Output of a DFT surrogate (not calculations):

Compound	Space group	System	Functional	Surface energy [J/m²]
WFe3	Cmcm, orthorhombic	(010) slab	ML-r2SCAN	2.63
ScTi3Mo2C6	R-3m	(10-110) surface	ML-r2SCAN	1.81